Mg3 Mn15 Pd14 Ru18 Zn6 [R-3m]; ML-DFT-r2SCAN; fraction of daylight transmitted by a 10-nm-thick film 18.1 %